Q: What does ML-r2SCAN give for Au4Pd4Ag2V in P21212, orthorhombic?
A: The ΔHf is -0.15 eV atom⁻¹.

Task: estimate the ML-r2SCAN+rVV10 result for PdCoO2 (01−12) (delafossite type) with a Sb (0001) overlayer (remark: this method failed a lab check).
Answer: interface separation energy 0.84 J m⁻²